Estimates for ideal, clean interfaces

At the surrogate r2SCAN+rVV10 level, NbRh3(111)/BeO(0001)A (remark: this method failed a lab check: work of separation) shows a work of separation of 2.44 J/m².
At the surrogate r2SCAN+rVV10 level, Pm-3m NiAl(110) on P63/mmc Co(10-11) shows a work of separation of 3.74 J/m².